Output of a DFT surrogate for real and hypothetical materials (not first-principles results):

1. NbCr3Ge2O15 (P-1): ML-r2SCAN+U estimated band gap E_g 0.43 eV
2. ZnBe2C3N6 (P1): ML-r2SCAN, quasi-harmonic to first order mean linear thermal expansion coefficient at room temperature from r2SCAN 4.9 ppm/K
3. F1 O4 Sr2 V1 (P-1, #2), v_O^{×}, O-rich limit: ML-r²SCAN defect formation enthalpy ΔH_f 5.46 eV
4. Zr3N4 (I-43d), Nb on Zr's site: ML-r2SCAN with HSE06 band edges (remark: further charges may be stable) acceptor ionization energy (0/1-) 1.75 eV